Machine-learning estimates, not calculations

Calculations on P6/mmm MgB$_2$(10$\bar{1}$1) on a Pm$\bar{3}$m TiRe(100) substrate with ML-r2SCAN+rVV10 yield a separation work of 4.32 J/m^2.
Calculations on Ni(111) on NiGe(011) with ML-r2SCAN+rVV10 (remark: this method has passed no lab check, and failed one on pairs that react) yield an ideal work of separation (W$_{sep}$) of 3.11 J/m^2.
With ML-r2SCAN+rVV10, we obtain for Cmc2$_1$ Bi$_2$SiO$_5$(100) on a P4/nmm SnO(001) substrate a separation work of 0.51 J/m^2.
With ML-r2SCAN+rVV10, we obtain for P-3m1 Ta2C(10-10) on R-3 MnTiO3(10-14) (remark: this method failed a lab check: work of separation) a separation work of 2.62 J/m^2.
Calculations on Cmcm ZrGe$_2$(021) on a F$\bar{4}$3m BeTe(110) substrate with ML-r2SCAN+rVV10 (remark: this method failed a lab check: work of separation) yield a separation work of 0.93 J/m^2.
Calculations on I4/mmm TiAl$_3$(112) on a Pnma TiSi(110) substrate with ML-r2SCAN+rVV10 yield a separation work of 2.66 J/m^2.
Calculations on P4$_2$/mnm RuO$_2$(100) on a Cmcm TaB(001) substrate with ML-r2SCAN+rVV10 yield a separation work of 4.15 J/m^2.
With ML-r2SCAN+rVV10, we obtain for Fm$\bar{3}$m CaO(100) on a R$\bar{3}$ Ba$_2$BiSbO$_6$(10$\bar{1}$4) substrate a separation work of 0.86 J/m^2.
Calculations on P4/mmm PdHg(101) on a P$\bar{3}$m1 Ho$_2$O$_2$Se(01$\bar{1}$1) substrate with ML-r2SCAN+rVV10 (remark: this method failed a lab check: work of separation) yield a separation work of 0.84 J/m^2.
With ML-r2SCAN+rVV10, we obtain for Ba(110) on ScN(001) (remark: this method failed its lab check) an ideal work of separation (W$_{sep}$) of 0.66 J/m^2.
Calculations on Pnma Sb$_2$Se$_3$(100) on a P6$_3$/mmc AgCoO$_2$(10$\bar{1}$0) substrate with ML-r2SCAN+rVV10 yield a separation work of 0.49 J/m^2.
With ML-r2SCAN+rVV10, we obtain for Pm$\bar{3}$m NbO(100) on a P4/nmm CaHCl(001) substrate (remark: this method failed a lab check: work of separation) a separation work of 0.48 J/m^2.
With ML-r2SCAN+rVV10, we obtain for Pnma GeS(100) on an I4/mcm KN$_3$(001) substrate a separation work of 0.21 J/m^2.
Calculations on Fm-3m Au(110) on P63/mmc Pt2B(0001) with ML-r2SCAN+rVV10 yield a separation work of 2.92 J/m^2.
Calculations on P6$_3$/mmc MoTe$_2$(0001) on an I4$_1$/amd GdVO$_4$(110) substrate with ML-r2SCAN+rVV10 yield a separation work of 0.3 J/m^2.
Calculations on Fm$\bar{3}$m Ir(111) on a R$\bar{3}$m Ba$_3$V$_2$O$_8$(0001) substrate with ML-r2SCAN+rVV10 (remark: this method failed a lab check: work of separation) yield a separation work of 0.57 J/m^2.
Calculations on I-42m Zr3GeO8(101) on F-43m CuBr(110) with ML-r2SCAN+rVV10 yield a separation work of 0.88 J/m^2.
With ML-r2SCAN+rVV10, we obtain for P6$_3$/mmc MoTe$_2$(0001) on an I4$_1$/amd YVO$_4$(100) substrate a separation work of 0.36 J/m^2.
With ML-r2SCAN+rVV10, we obtain for I4/mcm Mo$_5$Si$_3$(110) on a P6$_3$/mcm Hf$_5$Si$_3$(10$\bar{1}$0) substrate a separation work of 4.07 J/m^2.
With ML-r2SCAN+rVV10, we obtain for Fm$\bar{3}$m K$_2$Te(110) on a P$\bar{4}$m2 InGaP$_2$(112) [zincblende (110)] substrate a separation work of 0.65 J/m^2.
Calculations on P63/mmc Ho(0001) on Pm-3m CoGa(110) with ML-r2SCAN+rVV10 yield a separation work of 3.29 J/m^2.
Calculations on F$\bar{4}$3m TaRuSb(110) on a Fm$\bar{3}$m MgO(100) substrate with ML-r2SCAN+rVV10 yield a separation work of 0.86 J/m^2.
Calculations on P-6m2 MoP(10-10) on Cmcm Y3Ge4(001) with ML-r2SCAN+rVV10 yield a separation work of 2.07 J/m^2.
With ML-r2SCAN+rVV10, we obtain for Fm$\bar{3}$m Li$_2$Te(110) on a Fm$\bar{3}$m LuN(100) substrate a separation work of 0.58 J/m^2.
Calculations on P6$_3$/mmc Tm(0001) on an I4$_1$/a ZrGeO$_4$(112) substrate with ML-r2SCAN+rVV10 (remark: this method failed a lab check: work of separation) yield a separation work of 3.71 J/m^2.
Calculations on I4/mmm TiGa3(101) on Pm-3m SrMg(110) with ML-r2SCAN+rVV10 yield a separation work of 1.92 J/m^2.
With ML-r2SCAN+rVV10, we obtain for P3$_1$21 IrGe$_4$(0001) on a P$\bar{3}$m1 MgO$_2$H$_2$(0001) substrate (remark: this method failed a lab check: work of separation) a separation work of 0.35 J/m^2.
Calculations on P6/mmm ZrB$_2$(0001) on a Pm$\bar{3}$m YMg(110) substrate with ML-r2SCAN+rVV10 yield a separation work of 4.41 J/m^2.
Calculations on C2/m Ga$_2$O$_3$(100) on a C2/c V$_2$Se$_9$(110) substrate with ML-r2SCAN+rVV10 yield a separation work of 0.24 J/m^2.
Calculations on Pm$\bar{3}$m ScPd$_3$(100) on a Fm$\bar{3}$m HoTe(100) substrate with ML-r2SCAN+rVV10 yield a separation work of 2.41 J/m^2.
Calculations on I4/mmm NbPd3(101) on Fm-3m K2O(111) with ML-r2SCAN+rVV10 (remark: this method failed a lab check: work of separation) yield a separation work of 1.25 J/m^2.
With ML-r2SCAN+rVV10, we obtain for Fm$\bar{3}$m Au(111) on an I4/mmm KAgO(101) substrate (remark: this method failed a lab check: work of separation) a separation work of 0.68 J/m^2.